{"compound": "Cs2CdVBr6", "space_group": "Fm-3m", "method": "ML-r2SCAN+U", "electron DOS effective mass [mₑ]": 0.31}
{"compound": "ThSnS3", "space_group": "Pnma", "method": "ML-r2SCAN+rVV10", "predicted minimum vertical band gap in the presence of SOC [eV]": 1.54}